- LaS/CdZnTe$_{2}$(110): ML-r²SCAN with HSE06 band edges (remark: this method failed a lab check) Schottky barrier Φ$_{n}$ 0.44 eV
- WRh$_{3}$/Ge(110): ML-r²SCAN with HSE06 band edges (remark: this method failed a lab check) Schottky barrier Φ$_{n}$ 0.60 eV
- ScCu2Ga on AlGaAs2(001): ML-r²SCAN with HSE06 band edges (remark: this method failed a lab check) Schottky barrier Φ$_{n}$ 0.59 eV
- VP on Si(001), with segregated Mg: ML-r²SCAN with HSE06 band edges (remark: this method failed a lab check) Schottky barrier Φ$_{n}$ 0.46 eV